Estimates, from a fitted model

Table. ML-estimated fundamental band gap [eV].
LiScSe2 = 2.17
CrPrSe3 = 0.73
Na0.9H0.1InI4O12 = 4.22
RuBaS3 (P21/c) = 0.42
BeGeP2 = 1.83
Na7EuAs3P2S14 = 2.26
Cr2Te2O7 = 2.63
Ba2GdInSe4S = 2.39
Ga0.25Al0.75F3 = 10.32
TbYTaIn3S10 = 1.59
GaSb0.15As0.85 = 1.03
Mg2.68Sc0.05Al0.18N2 = 3.41
Cu1.9Ag0.1ZnSiSe4 = 2.24
Eu3CdIrO6 = 1.56
Cs3EuSi3H2O10 (Pnma) = 3.40
Al0.95Ga0.05Sb0.79As0.21 = 1.50
Ba3Zr2B6C8 = 1.15
Mn0.83Hf0.17S = 1.63
AlAs0.4Sb0.6 = 1.65
LiAlS2 = 4.84
BeSiAs2 = 1.70
Ca3Sb0.98Bi0.02N = 1.22
Cu1.8Ni0.2O = 2.41
K5Yb4Si4O16Cl = 4.05
K0.997Na0.003SmSiTe4 = 1.49
CsSnAuS3 = 2.44
Cu12Ti17(B4O29)2 = 2.42
MgAg2SiS4 = 3.27
ZnTeP0.006As0.004 = 2.19
Mn0.69Zn0.31SiN2 = 3.71
SrRu1.6Mo0.4O6 = 0.66
Ge3Sb3Ir = 0.42